Task: estimate the ML-PBEsol result for NiGdSb2 in P4/nmm.
Answer: shear modulus G 36.9 GPa

Q: What does ML-r2SCAN+rVV10 give for InMgAsSe in R3m?
A: The CBM effective mass is 0.109 m_0.

Q: What does ML-HSE06 give for Sn2NiYTe3S in Pca21?
A: The estimated bandgap is 0.00 eV.

Q: What does ML-r2SCAN give for a-HfO2 with a crystalline Mo3YN4 metal gate (remark: a learned potential made the glass; this method failed a lab check)?
A: The Φm,eff is 3.67 eV.